(131)-oriented orthorhombic RhMn2 surface (Cmmm, no. 65) | ML-r2SCAN | work function: 4.52 eV
(011)-oriented orthorhombic AlAuCa surface (Pnma, no. 62) | ML-r2SCAN | work function: 2.80 eV
(100)-oriented cubic VCu3NaS4 surface (P-43m, no. 215) | ML-r2SCAN | work function: 3.73 eV
(100)-oriented cubic ZnTiNi2 surface (Fm-3m, no. 225) | ML-r2SCAN | work function: 4.44 eV
(111)-oriented tetragonal ZrGaS surface (P4/nmm, no. 129) | ML-r²SCAN+D4 | work function: 3.77 eV
(110)-oriented cubic PdCr4 surface (Fd-3m, no. 227) | ML-r2SCAN | work function: 4.39 eV
(110)-oriented orthorhombic Th2Pd6P surface (Cmmm, no. 65) | ML-r2SCAN | work function: 3.94 eV
Am3Zr2Sn2Te (Cmcm), (130) surface | ML-r2SCAN | work function: 3.42 eV